Rough figures, taken from calculations and perturbed at random

| Crystal | Symmetry | System | Method | Remark | Result |
|---|---|---|---|---|---|
| wurtzite ZnO | - | In on Zn's site next to In on Zn's site | approximate HSE06 | - | binding energy of the pair in charge state +2 -0.22 eV |
| 4H-SiC | - | Cl_C substitution next to an extra, interstitial oxygen atom | approximate HSE06 | - | location of ε(+1/0) above the valence band edge 2.95 eV |
| m-HfO2 | - | In on Hf's site next to Nb on Hf's site | approximate HSE06 | the host may rearrange around In_Hf(+1) | Fermi-level-dependent binding energy at the host's own trapped hole's level -0.25 eV |
| monoclinic Ga2O3 | - | Fe on Ga's site | approximate HSE06 | - | transition level above valence band (0/-1) 3.7 eV |
| zinc-blende AlAs | F-43m | single Te atom replacing As adjacent to Te at a site normally held by As | approximate HSE06 | the host may rearrange around Te_As–Te_As(0) | transition level above valence band (+2/0) 1.48 eV |
| wurtzite GaN | P63mc | P_N substitution next to a V_N vacancy | approximate HSE06 | - | fixed-charge binding energy for P_N(0) + v_N(+1) → P_N–v_N(+1) 0.4 eV |
| cubic Sc2O3 | Ia-3 | first-neighbour pair formed by Mg on the Sc sublattice and a vacant Sc site | approximate HSE06 | Mg_Sc–v_Sc(+2) can rearrange into a lower defect; the host may rearrange around Mg_Sc–v_Sc(+2); Mg_Sc–v_Sc(+1) can rearrange into a lower defect; the host may rearrange around Mg_Sc–v_Sc(+1) | ε(+2/+1) above the valence band maximum 0.88 eV |
| HfZrO4 | Pc | extra H atom between lattice sites with substitutional W on the Hf site as its nearest neighbour, an ordered alloy | approximate HSE06 | - | energy of the +1/0 transition above the valence band top 4.47 eV |
| GeO2 | P3121 | Br migration by the interstitial mechanism, α-quartz, charge -1 | approximate HSE06 | - | migration barrier (along [0 0 1]) 0.31 eV |
| InGaZnO4 | P2/m | Zn-on-Ga substitution next to the Mg-on-Zn substitution, an ordered alloy | approximate HSE06 | - | position of the 0/-1 level above the VBM 0.09 eV |
| 2H-MoS2 | P63/mmc | N-on-S substitution immediately neighbouring the Se_S substitutional defect | approximate HSE06 | N_S–Se_S(-1) has its parts in two layers | ε(0/-1) above the valence band maximum 0.11 eV |
| zinc-blende GaAs | - | N on interstitial sites in charge state -1 | approximate r2SCAN | - | migration energy (in all three dimensions) 1.58 eV |
| zircon, ZrSiO4 | - | vacant O site as a nearest neighbour of a single O vacancy | approximate HSE06 | - | energy lowering upon pairing, v_O(0) + v_O(+1) → v_O–v_O(+1) 0.95 eV |
| Si2N2O | Cmc21 | 1NN complex of C at a site normally held by N with a single C atom replacing N | approximate HSE06 | - | depth of the +2/0 level below the CBM 5.99 eV |
| rhombohedral LiTaO3 | - | Cl(i) with charge +1 | approximate r2SCAN | - | migration barrier (in all three dimensions) 0.67 eV |
| α-quartz SiO2 | P3221 | O interstitial and P on the Si sublattice on neighbouring sites | approximate HSE06 | - | binding energy (attraction positive) for P_Si(+1) + O_i(-2) → P_Si–O_i(-1) 3.05 eV |
| hafnon, HfSiO4 | - | N-on-O substitution adjacent to one B atom in place of a host Si atom | approximate HSE06 | B_Si–N_O(+1) has rearranged away from the named sites | (+3/+1) level measured from the valence band maximum 1.99 eV |
| Cu2O | Pn-3m | -1 state of F on interstitial sites, cuprite | approximate HSE06 | The lowest form's or the saddle's largest moves, in the smaller cell and then in HSE06, add up to over 0.8 Å, so HSE06's value is less sure | diffusion barrier (in all three dimensions) 0.07 eV |
| alpha-Al2O3 | - | Al vacancy beside N at an O site | approximate HSE06 | N_O–v_Al(+1) can rearrange into a lower defect; N_O–v_Al can rearrange into a lower defect | transition level above valence band (+1/0) 2.44 eV |
| w-AlN | - | vacant N site beside O substituting for N | approximate HSE06 | - | binding energy (positive if they attract) (between neutral defects) 1.34 eV |
| baddeleyite (ZrO2) | - | C on O's site next to a vacancy of O | approximate HSE06 | - | energy released by the reaction C_O(-2) + v_O(+1) → C_O–v_O(-1) 0.6 eV |
| beta-Si3N4 | P63/m | nearest-neighbor pair of a V_Si vacancy and P at a Si site | approximate HSE06 | the host may rearrange around P_Si–v_Si(-1); the host may rearrange around P_Si–v_Si(-2); P_Si–v_Si can rearrange into a lower defect | ε(-1/-2) − E_V 2.51 eV |
| ZrN | Fm-3m | vacancy-assisted Ag on Zr sites (with V_Zr), rock-salt | approximate r2SCAN | - | diffusion barrier (in all three dimensions) 3.58 eV |
| cubic BN | - | complex of Mg on the B site and a Mg atom occupying a B site | approximate HSE06 | - | binding energy (positive if they attract) (Fermi level at the valence band's top) 0.65 eV |
| fcc Rh | - | Ga_Rh with a neighbouring V_Rh | approximate r2SCAN | - | migration barrier (in all three dimensions) 1.39 eV |
| zinc-blende GaP | - | Mg on Ga's site next to a vacancy of Ga | approximate HSE06 | Mg_Ga–v_Ga(0) can rearrange into a lower defect; Mg_Ga–v_Ga can rearrange into a lower defect; v_Ga can rearrange into a lower defect | complex binding energy for total charge 0 0.65 eV |
| zinc-blende GaSb | F-43m | Ga at a Sb site paired with a Si_Sb substitution | approximate HSE06 | Ga_Sb(0) may not be converged | binding energy (positive if they attract) (between neutral defects) 0.26 eV |
| garnet Y3Al5O12 | - | P interstitial in the -1 charge state | approximate HSE06 | In r2SCAN a form with the displaced host atom further from the guest, or the host further rearranged, lies up to 0.3 eV below the lowest compact form | activation energy for migration (in all three dimensions) 0.84 eV |
| wurtzite BeO | - | interstitial C atom in charge state -2 | approximate r2SCAN | - | migration barrier (in all three dimensions) 1.59 eV |
| zinc-blende InP | - | cadmium substituting for indium next to tin in place of one indium atom | approximate HSE06 | - | binding energy (positive if they attract) (Fermi level at the conduction band's bottom) 0.13 eV |
| diamond-cubic Ge | - | Sn on Ge's site next to Sn on Ge's site | approximate HSE06 | - | complex binding energy, Sn_Ge(0) + Sn_Ge(0) → Sn_Ge–Sn_Ge(0) -0.63 eV |
| zinc-blende CdTe | - | P_Te + V_Te complex [+1] | approximate r2SCAN | - | migration barrier (in all three dimensions) 1.9 eV |